Machine-learning estimates, not calculations

- orthorhombic N2 O1 Si2 [#36], I substitutional on N adjacent to a H interstitial defect (I_N–H_i): ML-predicted DFT-HSE06 binding energy (I_N^{2+} + H_i^{+} ⇌ (I_N–H_i)^{3+}, > 0 is attractive) -0.99 eV
- As1 Ga1, Al substitutional on Ga adjacent to a W substitutional on Ga (Al_Ga–W_Ga): ML-predicted DFT-HSE06 (remark: shallow levels aren't counted) (2+/+) charge transition level below the CBM 0.96 eV
- monoclinic HfO2 [#14], Ti substitutional on Hf adjacent to a Be interstitial defect (Ti_Hf–Be_i): estimated DFT-HSE06 binding energy (Ti_Hf^{-} + Be_i^{2+} ⇌ (Ti_Hf–Be_i)^{+}, > 0 is attractive) 1.13 eV
- 4H-SiC [#186], Cl substitutional on C adjacent to a S substitutional on C (Cl_C–S_C): estimated DFT-HSE06 (remark: shallow levels aren't counted) (3+/+) charge transition level above the VBM 1.87 eV